Q: What does ML-r²SCAN+rVV10 give for Si2H6C3O4 (Pca21)?
A: The formation energy is -1.06 eV per atom.

Q: What does ML-r²SCAN+rVV10 give for a-(ZrO2)0.734(Na2O)0.266 (remark: a learned potential made the glass)?
A: The formation energy is -3.19 eV/atom.